Surrogate-model predictions

According to surrogate DFT-HSE06, a nearest-neighbor v_Hf–Be_Hf pair in o-HfO2 (Pca2_1, no. 29) has a binding energy Eb (> 0 is attractive) for neutral pair from neutral constituents of 1.84 eV.
At the estimated DFT-HSE06 level, a vacancy of C next to interstitial Na in 4H-SiC (P63mc) shows a binding energy Eb (> 0 is attractive) for v_C^{2+} + Na_i^{+} → (v_C-Na_i)^{3+} of -0.33 eV.